Surrogate-model predictions

crystal; space group; case; theory; remark; result
α-Al2O3; R-3c; Hf substituting for Al directly beside one Ca atom in place of a host Al atom; ML-estimated HSE06; shallow levels aren't counted; thermodynamic charge transition level (0/-1) from the valence band 7.19 eV
4H-SiC; -; Be_Si-Pt_Si pair; ML-predicted HSE06; -; defect-pair binding energy for Be_Si(-1) + Pt_Si(+1) → Be_Si–Pt_Si(0) 1.09 eV
beta-Ga2O3; C2/m; single Y atom replacing Ga directly beside the Cl_O substitutional defect; ML-HSE06; -; defect-pair binding energy for Cl_O(+1) + Y_Ga(0) → Cl_O–Y_Ga(+1) -0.15 eV
diamond; -; mobile interstitial W with charge +1; estimated HSE06; -; long-range migration barrier 2.86 eV
hexagonal La2O3; -; substitutional Be on the La site and C on the O sublattice side by side; ML-estimated HSE06; shallow levels aren't counted; ε(-2/-3) referenced to the valence band edge 3.84 eV
polar orthorhombic HfO2; -; W atom at an interstitial site carrying total charge +4; surrogate HSE06; -; long-range migration barrier 2.94 eV
monoclinic ZrO2; P21/c; W at a Zr site paired with a Cu interstitial; ML-predicted HSE06; -; complex binding energy, W_Zr(+1) + Cu_i(+1) → W_Zr–Cu_i(+2) 0.22 eV
Si; Fd-3m; interstitial C diffusion, diamond-cubic, charge +2; ML-predicted r2SCAN; -; migration barrier 0.77 eV
α-quartz SiO2; -; complex of Zr occupying one Si site and one K atom in place of a host Si atom at nearest-neighbour separation; estimated HSE06; -; binding energy (positive if they attract) (K_Si(-3) + Zr_Si(0) → K_Si–Zr_Si(-3)) 0.2 eV
AlN; P63mc; Co migration by the interstitial mechanism, wurtzite, charge +3; ML-estimated r2SCAN; -; migration barrier 2.77 eV
diamond-cubic Ge; Fd-3m; vanadium (V, which isn't a vacancy) on Ge's site next to interstitial Na; surrogate hybrid DFT (HSE06); -; binding energy ((vanadium_Ge–Na_i)[0] formed from vanadium_Ge[-] + Na_i[+], energy released on pairing) 0.58 eV
ZnS; -; Al_Zn–V_Zn complex, q = -1, zinc-blende; estimated r2SCAN; -; migration barrier 1.63 eV
rutile SnO2; -; +1 state of Br in interstitial configuration; ML-r2SCAN; -; activation energy for migration 0.49 eV
hafnon, HfSiO4; -; O_Si substitutional defect directly beside Sc substituting for Hf; surrogate HSE06; shallow levels aren't counted; -4/-5 thermodynamic level below the CBM 1.15 eV
bixbyite In2O3; -; C on In's site next to interstitial C; ML-estimated HSE06; shallow levels aren't counted; transition level above valence band (+5/+3) 0.95 eV
InGaZnO4; P2/m; complex of substitutional Li on the In site and La at a site normally held by Zn at nearest-neighbour separation, an ordered alloy; ML-HSE06; shallow levels aren't counted; transition level above valence band (+2/+1) 0.02 eV
zinc-blende AlAs; -; P_As-Mn_i complex; ML-estimated HSE06; -; binding energy when E_F lies at the valence band's top 0.13 eV
wurtzite GaN; P63mc; Hf on Ga's site next to Nb on Ga's site; ML-HSE06; shallow levels aren't counted; energy of the +1/0 transition below the conduction band bottom 0.01 eV
zinc-blende GaAs; -; nearest-neighbor pair of a Mn_Ga substitution and B in place of one Ga atom; surrogate HSE06; shallow levels aren't counted; thermodynamic 0/-1 level above the valence band 0.35 eV
zinc-blende ZnTe; -; W interstitial [0]; ML-estimated r2SCAN; -; rate-limiting migration barrier 1.1 eV
anatase TiO2; I41/amd; Br_O substitution paired with Y replacing a Ti atom; estimated HSE06; -; binding energy (positive if they attract) (Br_O(+1) + Y_Ti(-1) → Br_O–Y_Ti(0)) 0.07 eV
CuAu-I ordered InGaAs2; P-4m2; interstitial K atom next to Y at a site normally held by Ga, an ordered alloy; ML-predicted HSE06; -; binding energy (positive if they attract) (Fermi level at mid-gap) 0.09 eV
2H-MoS2; P63/mmc; Nb on Mo's site next to interstitial vanadium (V, which isn't a vacancy); ML-predicted HSE06; -; binding energy (positive if they attract) (Nb_Mo(-1) + vanadium_i(+2) → Nb_Mo–vanadium_i(+1)) 0.96 eV
LiTaO3; R3c; interstitial Sn diffusion, rhombohedral, charge +2; estimated r2SCAN; -; migration enthalpy 1.8 eV